ML estimates for possibly hypothetical materials (not simulated directly)

We ran ML-r2SCAN+rVV10 on RbAgTe(131) in Cmcm, No. 63 (from the bulk band edges) and found that its ionization energy is 4.30 eV.
When Cs3YSb2(121) in Ibam, No. 72 (from the bulk band edges) is calculated with ML-HSE06, the ionization energy is 2.43 eV.
When Sr3Ta5TiP6O31(111) in P-1, No. 2 (from the bulk band edges) is calculated with ML-r2SCAN+U, the ionization energy is 4.49 eV.
When the (010) surface of Sc2O2(O2) in C2/m (from the bulk band edges) is calculated with ML-HSE06, the ionization energy is 6.05 eV.
We ran ML-HSE06 on Ag3Pd2F14(110) in P-1, No. 2 (from the bulk band edges) and found that its ionization energy is 9.83 eV.
We ran ML-HSE06 on the (100) surface of Ba2PtHfO6 in Fm-3m (from the bulk band edges) and found that its ionization energy is 4.69 eV.
We ran ML-r2SCAN on C8H12CuN18O6(10-1) in P-1, No. 2 (from the bulk band edges) and found that its ionization energy is 6.21 eV.
When the (11-20) surface of BeSi4Te in P3m1 (from the bulk band edges) is calculated with ML-r2SCAN, the ionization energy is 4.86 eV.
When CaTi4S9(11-1) in C2, No. 5 (from the bulk band edges) is calculated with ML-r2SCAN, the ionization energy is 6.26 eV.
We ran ML-r2SCAN on InGaSb2O8(0001) in R-3, No. 148 (from the bulk band edges) and found that its ionization energy is 8.46 eV.
We ran ML-HSE06 on BiMgO3(001) in P-1, No. 2 (from the bulk band edges) and found that its ionization energy is 5.91 eV.
When BaFe6F12(10-14) in R-3m, No. 166 (from the bulk band edges) is calculated with ML-r2SCAN, the ionization energy is 4.23 eV.
We ran ML-HSE06 on Hf2N2S(0001) in P-3m1, No. 164 (from the bulk band edges) and found that its ionization energy is 6.73 eV.
When SrIr2O4(001) in Pnma, No. 62 (from the bulk band edges) is calculated with ML-r2SCAN, the ionization energy is 4.35 eV.
We ran ML-HSE06 on BiSnBS4(100) in P2_1, No. 4 (from the bulk band edges) and found that its ionization energy is 5.81 eV.
We ran ML-HSE06 on Ba7CaCd2Te10(010) in Pna2_1, No. 33 (from the bulk band edges) and found that its ionization energy is 4.73 eV.
We ran ML-HSE06 on the (0001) surface of LiPrS2 in R-3m (from the bulk band edges) (remark: 4f levels left out) and found that its ionization energy is 5.46 eV.
We ran ML-r2SCAN on the (001) surface of LuAsO4 in I41/a (from the bulk band edges) and found that its ionization energy is 8.05 eV.
When NbVO5(100) in Pnma, No. 62 (from the bulk band edges) is calculated with ML-HSE06, the ionization energy is 9.42 eV.
We ran ML-r2SCAN+rVV10 on BeB4S7(22-1) in Cc, No. 9 (from the bulk band edges) and found that its ionization energy is 6.24 eV.
We ran ML-HSE06 on a (101) slab of VO(TaO4) in Pnma, No. 62 (from the bulk band edges) and found that its ionization energy is 10.06 eV.
When the (10-10) surface of KTlSc2S4 in P-6m2 (from the bulk band edges) is calculated with ML-HSE06, the ionization energy is 5.06 eV.
When C5H6O4(11-1) in P-1, No. 2 (from the bulk band edges) is calculated with ML-r2SCAN, the ionization energy is 6.46 eV.
When Cr2H3Cl3(110) in Cmce, No. 64 (from the bulk band edges) is calculated with ML-r2SCAN, the ionization energy is 5.68 eV.
We ran ML-HSE06 on Mg5CdS6(10-1) in C2/m, No. 12 (from the bulk band edges) and found that its ionization energy is 5.68 eV.
When Nb2RuPdSn2(110) in I-42d, No. 122 (from the bulk band edges) is calculated with ML-r2SCAN, the ionization energy is 4.66 eV.
When KGdW2O8(122) in P-1, No. 2 (from the bulk band edges) is calculated with ML-r2SCAN, the ionization energy is 7.46 eV.
When the (210) surface of SrGaBSe4 in I-4 (from the bulk band edges) is calculated with ML-r2SCAN+rVV10, the ionization energy is 5.86 eV.
We ran ML-r2SCAN on Ba2CuFeO3S(111) in P4/nmm, No. 129 (from the bulk band edges) and found that its ionization energy is 3.17 eV.
When RaZn2As2(0001) in P-3m1, No. 164 (from the bulk band edges) is calculated with ML-HSE06, the ionization energy is 4.48 eV.
We ran ML-HSE06 on Cd4Te6O13Cl6(10-1) in P-1, No. 2 (from the bulk band edges) and found that its ionization energy is 7.48 eV.
When the (01-12) surface of NiGeF6 in R-3 (from the bulk band edges) is calculated with ML-HSE06, the ionization energy is 10.89 eV.